Calculated results with some random noise added

Within approximate hybrid DFT (HSE06), the complex formed by C-site F and Si-site vanadium in 4H-silicon carbide is found to have a binding energy E_b for F_{C}⁺ + vanadium_{Si}⁻ ⇌ (F_{C}-vanadium_{Si})⁰ (positive if bound) of 1.44 eV.
The complex formed by a missing Ga atom and a H interstitial in IGZO [#10] (ordered arrangement of the alloy atoms) was studied in approximate hybrid DFT (HSE06) (remark: the host may rearrange around v_Ga–H_i(0); the host may rearrange around v_Ga(0); v_Ga can rearrange into a lower defect), where its binding energy E_b for neutral defects (positive if bound) equals 4.04 eV.
The complex formed by N-site C and B-site Mg in h-boron nitride was studied in approximate hybrid DFT (HSE06) (remark: C_N–Mg_B(-2) has rearranged away from the named sites), where its binding energy E_b for C_{N}⁻ + Mg_{B}⁻ ⇌ (C_{N}-Mg_{B})²⁻ (positive if bound) equals 0.15 eV.
The complex formed by Si-site Mg and a H interstitial in α-quartz silicon dioxide [#154] was studied in approximate hybrid DFT (HSE06) (remark: the host may rearrange around Mg_Si–H_i(+1); the host may rearrange around Mg_Si(0)), where its binding energy E_b for Mg_{Si}⁰ + Hᵢ⁺ ⇌ (Mg_{Si}-Hᵢ)⁺ (positive if bound) equals 1.91 eV.